Estimates for ideal, clean interfaces

1. cubic Ac(100)/cubic Pt(111): ML-estimated r2SCAN+rVV10 work of separation 4.08 J/m²
2. hexagonal YCu5(0001)/cubic Ra(110): ML-estimated r2SCAN+rVV10 work of separation 1.65 J/m²
3. hexagonal YSi2(11-20)/cubic Rh2P(111): ML-estimated r2SCAN+rVV10 work of separation 2.8 J/m²
4. hexagonal VP(10-10)/hexagonal NbN(10-10): ML-estimated r2SCAN+rVV10 work of separation 1.46 J/m²
5. orthorhombic IrSi(011)/rhombohedral NaInS2(10-11): ML-estimated r2SCAN+rVV10 (remark: this method failed a lab check: work of separation) work of separation 0.85 J/m²
6. monoclinic HfSe3(001)/tetragonal Si3Ge(112) [diamond structure (110)]: ML-estimated r2SCAN+rVV10 work of separation 1.53 J/m²
7. cubic PtSn2(110)/tetragonal CuGaSe2(110): ML-estimated r2SCAN+rVV10 (remark: this method failed a lab check: work of separation) work of separation 0.63 J/m²
8. tetragonal Nb4O5(201)/cubic Ni(111): ML-estimated r2SCAN+rVV10 work of separation 2.64 J/m²
9. P6/mmm LaCu2(10-11) on Pm-3m SrHg(100): ML-estimated r2SCAN+rVV10 work of separation 1.8 J/m²
10. cubic Rb2Se(110)/monoclinic XeF4(10-2): ML-estimated r2SCAN+rVV10 work of separation 1.57 J/m²
11. orthorhombic Ir2Si(001)/tetragonal BaTiO3(100): ML-estimated r2SCAN+rVV10 (remark: this method failed a lab check: work of separation) work of separation 1.58 J/m²
12. cubic MgPd(110)/cubic PbSe(100): ML-estimated r2SCAN+rVV10 (remark: this method failed a lab check: work of separation) work of separation 1.13 J/m²
13. orthorhombic BiTi8O7(010)/hexagonal Hf(0001): ML-estimated r2SCAN+rVV10 work of separation 2.87 J/m²
14. Pm-3m HfRu(100) on P21/m ZrSe3(001): ML-estimated r2SCAN+rVV10 (remark: this method failed a lab check: work of separation) work of separation 3.26 J/m²
15. cubic TmAu(110)/orthorhombic RuGa2(111): ML-estimated r2SCAN+rVV10 (remark: this method failed a lab check: work of separation) work of separation 2.57 J/m²
16. cubic ZrC(100)/hexagonal Ru(10-10): ML-estimated r2SCAN+rVV10 work of separation 3.41 J/m²